Surrogate-model predictions

Within ML-r²SCAN+rVV10, Pm-3m NbO(100) on Im-3m Fe(100) is found to have a work of separation of 5.09 J/m². B2 HoHg(100) on top of CuAu-I-type MnPt(001) was studied in ML-r²SCAN+rVV10, where its work of separation equals 3.2 J/m².